crystal & space group & theory & result \\
\hline
Ag2HgZnF6 & Fm-3m & ML-r²SCAN & hole mass 4 m_e \\
ZnSb₄(NH₃)₆S₇ & No. 36 & ML-r²SCAN+rVV10 & hole mass 2.9 m_e \\
Na6Be9Cd2Te8Se6 & Ibam & ML-r²SCAN & hole mass 0.8 m_e \\
K₂GeTeS₂ & No. 6 & ML-r²SCAN+rVV10 & hole mass 1.2 m_e \\
Ag₂Cu(AsO₃)₄ & No. 2 & ML-r²SCAN & hole mass 8 m_e \\
C₆H₁₈N₄O₆ & No. 33 & ML-r²SCAN+rVV10 & hole mass 12 m_e \\
ScAs₂S₅ & No. 1 & ML-r²SCAN+rVV10 & hole mass 1.4 m_e \\
spinel Cd₂GeO₄ & - & ML-r²SCAN+rVV10, averaged at 300 K & mean hole mass 2.2 mₑ \\
RaTlF₄ & No. 140 & ML-r²SCAN & hole mass 5 m_e \\
BaYAlS₄ & No. 23 & ML-r²SCAN+rVV10 & hole mass 0.9 m_e \\
Ni2SiO6 & P-31m & ML-r²SCAN & hole mass 2.0 m_e \\
Ag₂InGaSeTe₃ & No. 1 & ML-HSE06 with spin-orbit coupling where it matters, averaged at 300 K, over all directions & mean hole mass in HSE06 0.4 mₑ \\
Sr(NF₆)₂ & No. 115 & ML-r²SCAN+rVV10 & hole mass 10 m_e \\
Lu₂NiO₃(O₂) & No. 12 & ML-r²SCAN+U & hole mass 3.0 m_e \\
Na4GeO4 & P-1 & ML-r²SCAN & hole mass 14 m_e \\
Cs2CuAuF6 & I4/mmm & ML-r²SCAN+rVV10 & hole mass 0.9 m_e \\